Machine-learning estimates, not calculations

Within ML-predicted r²SCAN+rVV10, a TbZn(111)/pentatitanium trisilicide (0001) junction is found to have a work of separation of 2.98 J/m^2.

AgMg(110)/Ti-terminated pentatitanium trisilicide (10−11) was studied in ML-predicted r²SCAN+rVV10 (remark: this method has passed no lab check, and failed one on pairs that react), where its work of separation equals 2.32 J/m^2.